Surrogate-model predictions

CaO(100)/BaMoO4(001) junction
functional: ML-estimated r²SCAN+rVV10
W_sep: 0.54 J/m2

LaB6(111)/Rb2Se(111) junction
functional: ML-estimated r²SCAN+rVV10
remark: this method failed a lab check: work of separation
W_sep: 0.8 J/m2

PdTe(0001)/Ti5Si3(10-11) junction
functional: ML-estimated r²SCAN+rVV10
W_sep: 3.56 J/m2

TaGe2(0001)/MgMoN2(0001) junction
functional: ML-estimated r²SCAN+rVV10
remark: this method failed a lab check: work of separation
W_sep: 2.04 J/m2

IrSi(011)/Ta2O5(100) junction
functional: ML-estimated r²SCAN+rVV10
remark: this method failed a lab check: work of separation
W_sep: 1.27 J/m2

CoSi(100)/LiGa(100) junction
functional: ML-estimated r²SCAN+rVV10
W_sep: 2.43 J/m2

Pnma Ni2Ge(001) on Fm-3m Co2MnSi(211)
functional: ML-estimated r²SCAN+rVV10
W_sep: 4.48 J/m2

Fe(110)/Zr(0001) junction
functional: ML-estimated r²SCAN+rVV10
W_sep: 4.44 J/m2